Surrogate-model predictions

Compound	Space group	Case	Theory	Remark	(+2/+1) CTL above the VBM [eV]
h-BN	P63/mmc	Re–Y complex (Re_B–Y_B)	ML-predicted DFT-HSE06	shallow levels aren't counted	1.99